Compound & Symmetry & System & Method & Energy of formation [eV] \\
\hline
monoclinic Ca$_2$MnPtC$_2$O$_{10}$ & P2/c & neutral O vacancy, O-rich & ML-r2SCAN & 1.6 \\
Tl2Cu2SiTe4 & Ibam & neutral Te vacancy, Te-rich & ML-r²SCAN+rVV10 & 1.5 \\
UIr2Ge2 & P4/nmm & neutral U vacancy, U-rich & ML-r2SCAN & 3.4 \\
tetragonal Li$_4$PNb$_3$O$_{12}$ & I$\bar{4}$c2 & neutral O vacancy, O-rich & ML-r2SCAN & 4.8 \\
monoclinic LiGd$_4$AgO$_8$ & P2$_1$ & neutral O vacancy, O-rich & ML-r2SCAN & 1.7 \\
monoclinic Rh$_2$Ga$_4$S$_9$ & P2$_1$/m & neutral Rh vacancy, Rh-rich & ML-r²SCAN+rVV10 & 3.6 \\
orthorhombic BiCuNaSe$_2$ & Cmc2$_1$ & neutral Se vacancy, Se-rich & ML-r2SCAN & 1.7 \\
tetragonal Cu$_4$ScO$_5$ & I4/m & neutral O vacancy, O-rich & ML-r²SCAN+rVV10 & 2.6 \\
hexagonal Fe$_3$GaGe$_2$ & P6/mmm & neutral Ge vacancy, Ge-rich & ML-r2SCAN & 2.2 \\
Sc3TaAl3Pt2 & P-62m & neutral Al vacancy, Al-rich & ML-r2SCAN & 2.5 \\
monoclinic AgCrP$_2$S$_6$ & C2/c & neutral Cr vacancy, Cr-rich & ML-r2SCAN & 4.7 \\
trigonal CaCu$_3$Cr$_4$O$_{12}$ & P3m1 & neutral Cr vacancy, Cr-rich & ML-r²SCAN+U & 7.0 \\